Estimates for ideal, clean interfaces

Crystal	Method	Remark	Work of separation [J/m^2]
TiSi2(021) [Cmcm]/Sr2NBr(0001)	ML-estimated r²SCAN+rVV10	this method failed a lab check: work of separation	0.24
P63/mmc Ti3AlC2(0001) on P-3m1 TiS2(0001)	ML-estimated r²SCAN+rVV10	this method failed a lab check: work of separation	3.56
AlSb(100)/AlInAs2(100) [zincblende (110)]	ML-estimated r²SCAN+rVV10	-	1.34
Ta2Ni(211)/NbRh3(100)	ML-estimated r²SCAN+rVV10	-	5.33
Rh(111)/MgF2(100)	ML-estimated r²SCAN+rVV10	this method failed a lab check: work of separation	0.4
Fm-3m Rh2P(111) on P6/mmm YSi2(10-10)	ML-estimated r²SCAN+rVV10	-	2.71
Ir4Si5(001)/YMg(110)	ML-estimated r²SCAN+rVV10	-	3.02
Ag(111)/Pd3S(001)	ML-estimated r²SCAN+rVV10	-	2.07
β-W(110)/Nb3Se4(10-10)	ML-estimated r²SCAN+rVV10	-	2.76
NaInSe2(10-14)/Na2S(111)	ML-estimated r²SCAN+rVV10	-	0.39
Ir3Si(001)/CaMoO4(001)	ML-estimated r²SCAN+rVV10	this method failed a lab check: work of separation	1.22
I4/mmm TaNi2(110) on I4/mmm In(110)	ML-estimated r²SCAN+rVV10	-	2.56
PtSi(011)/WSe2(0001)	ML-estimated r²SCAN+rVV10	this method failed a lab check: work of separation	0.57
Pd(111) on BeAl2O4(101)	ML-estimated r²SCAN+rVV10	this method failed a lab check: a work of adhesion's change between two substrates	1.38
AlB2-type YSi2(10-11)/hexagonal MoTe2(0001)	ML-estimated r²SCAN+rVV10	this method failed a lab check: work of separation	0.42
I4/mmm Gd2BiO2(101) on P63/mmc Ti2AlC(0001)	ML-estimated r²SCAN+rVV10	-	2.95
Mo(100)/cubic ZnS(110)	ML-estimated r²SCAN+rVV10	this method failed a lab check: work of separation	2.32
I-42d SiO2(001) on Pca21 HfO2(110)	ML-estimated r²SCAN+rVV10	-	2.52
Pnnm CaCl2(010) on I4/mmm Ba2PbO4(001)	ML-estimated r²SCAN+rVV10	-	0.41
Cmcm ZrSi2(001) on Fm-3m Ag(111)	ML-estimated r²SCAN+rVV10	-	2
Pm-3n Mo3Ge(111) on Pnma Ca2GeO4(101)	ML-estimated r²SCAN+rVV10	this method failed a lab check: work of separation	1.53
KBrO3(11-20)/KCl(100)	ML-estimated r²SCAN+rVV10	-	0.24
ZrS(001)/GaP(110)	ML-estimated r²SCAN+rVV10	this method failed a lab check: work of separation	0.41
CoSi2(111)/LaSb(100)	ML-estimated r²SCAN+rVV10	-	1.65